crystal	method	remark	n-type Schottky barrier [eV]
rhombohedral PtCoO₂(0001)/orthorhombic Y₃TaO₇(100), coincidence cell 2	ML-r2SCAN+rVV10 with HSE06 band edges	this method failed a lab check	2.23
tetragonal Nb₅Se₄(100)/cubic CdF₂(110)	ML-r2SCAN+rVV10 with HSE06 band edges	this method failed a lab check	0.24
hexagonal Ti₂AlN(0001)/rhombohedral GaF₃(10-11)	ML-r2SCAN+rVV10 with HSE06 band edges	this method failed a lab check	0.83
tetragonal CrO₂(110)/rhombohedral InGaZnO₄(11-20)	ML-r2SCAN+rVV10 with HSE06 band edges	this method failed a lab check	1.76
Pm-3m TaIr3(100) on Ima2 Ba2In2O5(100)	ML-r2SCAN+rVV10 with HSE06 band edges	this method failed a lab check	0.76
cubic V₃Ge(111)/rhombohedral Ga₂O₃(0001)	ML-r2SCAN+rVV10 with HSE06 band edges	this method failed a lab check	0.64
Pm-3m NdHg(100) on P-3m1 Ge2Sb2Te5(0001)	ML-r2SCAN+rVV10 with HSE06 band edges	this method failed a lab check; 4f levels left out	-0.02
cubic Cu(111)/cubic MgSc₂S₄(100), coincidence cell 2	ML-r2SCAN+rVV10 with HSE06 band edges	this method failed a lab check	0.33